These calculated values have been blurred a little, so none is exact

When a complex of N in place of one O atom and a F atom at an interstitial site in monoclinic HfO2 is calculated with approximate HSE06 (remark: N_O–F_i(+2) can rearrange into a lower defect; the host may rearrange around N_O–F_i(+2); N_O–F_i can rearrange into a lower defect; the host may rearrange around F_i(0); F_i can rearrange into a lower defect), the binding energy of the complex formed via N_O(+2) + F_i(0) → N_O–F_i(+2) is 1.95 eV.
We ran approximate HSE06 on the F_i defect adjacent to Fe occupying one Ga site in wurtzite GaN (P63mc) (remark: Fe_Ga–F_i can rearrange into a lower defect; F_i can rearrange into a lower defect) and found that its binding energy for E_F pinned at the conduction band's bottom is -0.14 eV.
When an empty O lattice site adjacent to a single Sc atom replacing Zr in baddeleyite (ZrO2) is calculated with approximate HSE06 (remark: at or just beyond a band edge in HSE06), the charge transition level (-1/-2) below the conduction band minimum is -0.36 eV.
When the Sc_Si substitutional defect in the first coordination shell of C at an interstitial site in 4H-SiC (P63mc) is calculated with approximate HSE06 (remark: Sc_Si–C_i(+3) can rearrange into a lower defect; Sc_Si–C_i(+3) may not be converged), the ε(+3/+1) measured down from the conduction band edge is 2.66 eV.
We ran approximate HSE06 on the first-neighbour pair formed by substitutional Au on the Si site and C on the Si sublattice in diamond cubic Si (Fd-3m) and found that its binding energy (positive if they attract) (between neutral defects) is 0.29 eV.
We ran approximate HSE06 on chlorine at an oxygen site beside carbon on the oxygen site in alpha-Al2O3 and found that its transition level above valence band (+1/0) is 3.39 eV.